These calculated values have been blurred a little, so none is exact

Calculations on the 1NN complex of a single C vacancy with substitutional O on the C site in 4H-SiC [P63mc] with approximate HSE06 yield a Fermi-level-dependent binding energy at the valence band's top of -1.66 eV. With approximate HSE06, we obtain for tungsten replacing a hafnium atom beside carbon replacing an oxygen atom in monoclinic HfO2 (remark: the host may rearrange around C_O–W_Hf(+8); C_O–W_Hf(+8) may not be converged; C_O–W_Hf can rearrange into a lower defect; the host may rearrange around C_O(+6); C_O(+6) may not be converged) an energy gain upon C_O(+6) + W_Hf(+2) → C_O–W_Hf(+8) of -2.68 eV. Calculations on a complex of a vacancy left by a missing O atom and Y occupying one Zr site at nearest-neighbour separation in monoclinic ZrO2 [P21/c] with approximate HSE06 yield a thermodynamic charge transition level (+1/0) from the valence band of 4.24 eV.